Task: estimate the ML-r²SCAN+rVV10 result for H14C25N3 [P-1].
Answer: estimated Eg 0.00 eV

Task: estimate the ML-r²SCAN result for Cu3Sc4O8 [Cmcm].
Answer: estimated Eg 0.00 eV

Q: What does ML-r²SCAN give for Cs2LiF3 [C2/c]?
A: The estimated Eg is 6.81 eV.

Q: What does ML-r²SCAN give for CaCo2GeAs [Pmmn]?
A: The estimated Eg is 0.00 eV.

Q: What does ML-r²SCAN+rVV10 give for InB10H14C10N [P-1]?
A: The estimated Eg is 2.69 eV.

Q: What does ML-r²SCAN0 give for Ca2PaPuO8 [Cmmm]?
A: The estimated Eg is 3.84 eV.

Q: What does ML-r²SCAN+U give for Rb2NaCeF6 [I4/m]?
A: The estimated Eg is 2.07 eV.

Task: estimate the ML-r²SCAN result for La2PdAg [Amm2].
Answer: estimated Eg 0.00 eV

Q: What does ML-r²SCAN+rVV10 give for KAgUS3 [Cmcm]?
A: The estimated Eg is 0.50 eV.

Task: estimate the ML-r²SCAN+rVV10 result for RuIrSiAu6 [P21/m].
Answer: estimated Eg 0.00 eV

Q: What does ML-r²SCAN give for Sc6MoAs2 [P-62m]?
A: The estimated Eg is 0.00 eV.

Q: What does ML-r²SCAN give for Ca3La3Ge2CN [P6/mmm]?
A: The estimated Eg is 0.00 eV.